Machine-learning estimates, not calculations

Q: What does ML-estimated r2SCAN+rVV10 give for Ni₂B(211) [I4/mcm]/Ru(10-11) [P6₃/mmc]?
A: The work of separation is 5.28 J/m².

Q: What does ML-estimated r2SCAN+rVV10 give for MoO₂(010) [P2₁/c]/PdTe₂(0001) [P-3m1]?
A: The work of separation is 0.42 J/m².